Estimates for ideal, clean interfaces

compound  functional  remark  result
HoMg (100) on a Ba$_{3}$GeO (010) substrate  ML-estimated r2SCAN+rVV10  this method failed a lab check: work of separation  work of separation (WoS) 1.38 J m⁻²
Rb$_{2}$SnCl$_{6}$ (111) on a BaGeF$_{6}$ (11$\bar{2}$0) substrate  ML-estimated r2SCAN+rVV10  -  work of separation (WoS) 0.33 J m⁻²
P-3m1 Ta2C(10-10) on P63mc CdS(10-10)  ML-estimated r2SCAN+rVV10  this method failed a lab check: work of separation  work of separation (WoS) 2.62 J m⁻²
R-3m Bi(01-15) on P6/mmm SrPd5(11-21)  ML-estimated r2SCAN+rVV10  -  work of separation (WoS) 1.9 J m⁻²
Fe (110) deposited on YSi (010)  ML-estimated r2SCAN+rVV10  this method has passed no lab check, and failed one on pairs that react  interfacial cleavage energy 2.67 J m⁻²
Ru (10$\bar{1}$1) on an YTaO$_{4}$ (010) substrate  ML-estimated r2SCAN+rVV10  this method failed a lab check: work of separation  work of separation (WoS) 1.27 J m⁻²
CuSe$_{2}$ (010) on a KLaO$_{2}$ (0001) substrate  ML-estimated r2SCAN+rVV10  this method failed a lab check: work of separation  work of separation (WoS) 0.3 J m⁻²
Zn (0001) on a PtO$_{2}$ (100) substrate  ML-estimated r2SCAN+rVV10  this method failed a lab check: work of separation  work of separation (WoS) 2.91 J m⁻²
ScAl$_{3}$ (100) on a NiS (11$\bar{2}$0) substrate  ML-estimated r2SCAN+rVV10  -  work of separation (WoS) 2.7 J m⁻²
Ru$_{5}$Si$_{3}$ (100) on a GaPO$_{4}$ (0001) substrate  ML-estimated r2SCAN+rVV10  this method failed a lab check: work of separation  work of separation (WoS) 2.22 J m⁻²
CoSn$_{2}$ (100) on a NbRh$_{3}$ (111) substrate  ML-estimated r2SCAN+rVV10  -  work of separation (WoS) 2.82 J m⁻²
Ima2 Ca2Ga2O5(110) on Fm-3m KF(100)  ML-estimated r2SCAN+rVV10  -  work of separation (WoS) 0.53 J m⁻²